Estimated by a model fitted to DFT

ML-predicted r²SCAN+rVV10 run on P63/mmc Ti3SiC2(0001)/P42/mnm Bi2MgO6(101) junction (remark: this method failed a lab check: work of separation) finished: ideal work of separation (W_sep) = 7.59 J m⁻²
ML-predicted r²SCAN+rVV10 run on Fd-3m SrPd2(110)/R-3m NaLuS2(10-14) junction (remark: this method failed a lab check: work of separation) finished: ideal work of separation (W_sep) = 1.35 J m⁻²
ML-predicted r²SCAN+rVV10 run on P42/nmc ZrO2(001)/P2/c ScNbO4(110) junction finished: ideal work of separation (W_sep) = 1.44 J m⁻²
ML-predicted r²SCAN+rVV10 run on Imma BaAg2(011) on Fdd2 Sr3As4(010) (remark: this method failed a lab check: work of separation) finished: ideal work of separation (W_sep) = 0.75 J m⁻²
ML-predicted r²SCAN+rVV10 run on C2/m CuAl(001)/Im-3m K(100) junction finished: ideal work of separation (W_sep) = 1.28 J m⁻²
ML-predicted r²SCAN+rVV10 run on Pna21 ZnGeN2(010)/P21/c LaTaO4(001) junction finished: ideal work of separation (W_sep) = 0.97 J m⁻²
ML-predicted r²SCAN+rVV10 run on I4/mmm TiAl3(001)/Pm-3m TmAu(100) junction finished: ideal work of separation (W_sep) = 2.96 J m⁻²
ML-predicted r²SCAN+rVV10 run on P213 PtAl(111)/R-3m CdCl2(0001) junction (remark: this method failed a lab check: work of separation) finished: ideal work of separation (W_sep) = 0.41 J m⁻²
ML-predicted r²SCAN+rVV10 run on Pm-3m NdCd(100)/I-42d AgGaTe2(101) junction (remark: this method failed a lab check: work of separation) finished: ideal work of separation (W_sep) = 2.17 J m⁻²
ML-predicted r²SCAN+rVV10 run on P-3m1 Sc2C(0001)/Pm-3m MgPd(111) junction finished: ideal work of separation (W_sep) = 2.9 J m⁻²
ML-predicted r²SCAN+rVV10 run on I4/m Nb5Te4(110)/Pm-3m HfIr3(100) junction finished: ideal work of separation (W_sep) = 2.74 J m⁻²
ML-predicted r²SCAN+rVV10 run on Pm-3m TiRu(110)/P6/mmm AlB2(10-12) junction finished: ideal work of separation (W_sep) = 4.21 J m⁻²
ML-predicted r²SCAN+rVV10 run on I4/mmm Bi2O2Se(101)/P3m1 CuScS2(11-20) junction finished: ideal work of separation (W_sep) = 0.92 J m⁻²
ML-predicted r²SCAN+rVV10 run on P63/m Nb3S4(10-10)/P63/mmc Pt2Si3(0001) junction finished: ideal work of separation (W_sep) = 1.81 J m⁻²
ML-predicted r²SCAN+rVV10 run on P63/mmc Ti2AlN(0001)/Cmcm AgCuS(001) junction (remark: this method failed a lab check: work of separation) finished: ideal work of separation (W_sep) = 3.71 J m⁻²
ML-predicted r²SCAN+rVV10 run on Pm-3m FeNi3(100)/I4/mmm Ba4As2O(001) junction (remark: this method failed a lab check: work of separation) finished: ideal work of separation (W_sep) = 1.76 J m⁻²